Learned estimates of DFT results for materials that may not exist.

At the ML-r²SCAN+rVV10 level, Re(0001) on Zr-ended CaZrO3(010) (orthorhombic perovskite structure) (remark: this method failed a lab check) shows a work of separation of 1.73 J/m².
According to ML-r²SCAN+rVV10, Ca(111) on Co-ended CoSi(111) (FeSi structure) (remark: this method failed a lab check) has a work of separation of 2.59 J/m².
According to ML-r²SCAN+rVV10, the interface between Au(111) and V-terminated aluminium diboride-type VB2(0001) (remark: this method failed a lab check) has a work of separation of 4.10 J/m².
According to ML-r²SCAN+rVV10, Y(0001) on NaTaO3(001) (orthorhombic perovskite structure) (remark: this method failed a lab check) has a work of separation of 2.35 J/m².
According to ML-r²SCAN+rVV10, the interface between TiAl(101) and ζ-Fe2N-type V2C(111) (remark: this method failed a lab check) has a work of separation of 3.71 J/m².
At the ML-r²SCAN+rVV10 level, the interface between K(110) and antifluorite-type Li2O(111) (remark: this method failed a lab check) shows a work of separation of 0.19 J/m².
At the ML-r²SCAN+rVV10 level, CoAl(110) on O-ended PtCoO2(01−11) (delafossite structure) (remark: this method failed a lab check) shows a work of separation of 2.87 J/m².
According to ML-r²SCAN+rVV10, the interface between Li(110) and ZrO2(−111) (baddeleyite type) (remark: this method failed a lab check) has a work of separation of 1.30 J/m².